Approximate values: calculated results with some random noise added.

Question: For NiSi2 (110)/monolayer ZrS3, what is the unrelaxed W_sep in approximate r2SCAN+rVV10? Answer: about 0.4 J/m^2.
Approximate HSE06 | the Hf-N pair (Hf_Al–N_i) in w-aluminum nitride | binding energy Eb (neutral pair from neutral constituents, energy cost of separating the pair) | about 2.79 eV
The approximate r2SCAN+rVV10 with HSE06 band edges data give the band offset VBM(WSeS) − VBM(ZrSe2) for the ZrSe2/WSeS vdW heterojunction (remark: this method failed a lab check: barrier for holes) as about -0.16 eV.
For reference, the approximate r2SCAN peak energy of the highest guest-atom jump for diffusion of Ag-site Re via Ag vacancies in fcc silver (remark: The lowest form has the vacancy as far from the guest as the definition allows, so they may repel, and be kept together only by the definition) is 1.1 eV.
For Au alloyed with Ti (T = 750 K), approximate r2SCAN gives the minimum segregation energy as about -0.2 eV.
For the metastable charge-state transition level (0/-) under the CBM of Na on Zn's site next to Na on Zn's site in zinc-blende ZnS (F-43m), approximate HSE06 yields 2.47 eV.
Using approximate HSE06, we find that the charge-state transition level (3+/2+) under the CBM for N on O's site next to N on O's site in α-quartz SiO2 (P3221) (remark: the host may rearrange around N_O–N_O(+3); N_O–N_O(+3) may not be converged; the host may rearrange around N_O–N_O(+2)) is about 6.86 eV.
Approximate r2SCAN+rVV10 work of separation per unit area for a film of tetragonal CuAu (110) on CaFe2O4-type SrY2O4 (100) (remark: this method failed a lab check: work of separation): about 0.95 J/m^2.
The predicted interfacial segregation energy (Ge bulk reference) for the Ge/Si(001) heterostructure with an interfacial Ge or Si atom replaced by Bi (1.69×10¹⁴ cm⁻²), using approximate r2SCAN, is about -0.1 eV.
